formula & symmetry & case & functional & remark & result \\
\hline
orthorhombic InP$_{3}$Si & #62 & substitutional Ge on the P site, in the growth that favours it most & ML-r2SCAN with HSE06 band edges & further charges may be stable & defect formation energy with E$_{F}$ halfway between the VBM and CBM 0.62 eV \\
RbV7O16 & P1 & - & ML-HSE & - & m$_{h}$ 8.0 m0 \\
ScIn$_{3}$/β-Ga$_{2}$O$_{3}$(001) Schottky junction & - & - & ML-r²SCAN & - & interface energy per unit area -1.86 J m-2 \\
hexagonal P$_{2}$Si$_{2}$Ta & #194 & (10-11) face & ML-r²SCAN & - & specific surface energy 0.98 J m-2 \\
monoclinic As$_{2}$BBa$_{3}$F$_{19}$ & #8 & neutral F monovacancy, F-rich & ML-r²SCAN & - & energy of formation 3.35 eV \\
1L WSSe (S side down) supported on AuAl$_{2}$(111) & - & - & ML-r2SCAN+rVV10 & - & unrelaxed separation energy per unit area 0.59 J m-2 \\
orthorhombic EuNiZn & #62 & - & ML-r²SCAN & - & K$_{0}$ 64 GPa \\
monoclinic Cu$_{2}$Fe$_{2}$Ge$_{4}$Se$_{13}$ & #11 & (001) face, from the bulk band edges & ML-HSE & - & ionization energy 6.03 eV \\
Sb(0001)–NiSi(111) (MnP structure) interface & - & - & ML-r2SCAN+rVV10 & this method failed a lab check & work of separation 1.10 J m-2 \\
Im-3m Fe(100) on F-43m BeTe(100), fit 2 & - & - & ML-r2SCAN+rVV10 & this method failed a lab check & work of separation 1.79 J m-2 \\
rhombohedral Cl$_{18}$K$_{2}$MnNb$_{6}$ & #148 & - & ML-r2SCAN+U and HSE06 & - & static dielectric constant κ 8.9 \\
hexagonal Al$_{31}$AuC$_{32}$V$_{64}$ & #187 & - & ML-r²SCAN & - & enthalpy of formation -0.54 eV per atom \\
P63/mmc TaS2(0001) on P6422 TaSi2(10-10) & - & - & ML-r2SCAN+rVV10 & this method failed a lab check & work of separation 1.86 J m-2 \\
tetragonal GeHf$_{3}$O$_{8}$ & #121 & single Ge ↔ Hf site swap, charge: 0 & ML-r²SCAN & - & close anti-site pair energy 1.39 eV \\
In0.625Al0.375As0.6875P0.3125/InAs0.875P0.125 on GaAs(110) & - & - & ML-HSE06 + SOC & this method failed a lab check & valence-band edge of In$_{0.625}$Al$_{0.375}$As$_{0.6875}$P$_{0.3125}$ above that of InAs$_{0.875}$P$_{0.125}$ -0.44 eV \\
rhombohedral AuBi$_{6}$Pt & #148 & - & ML-r2SCAN+rVV10 & - & enthalpy of formation -0.03 eV per atom \\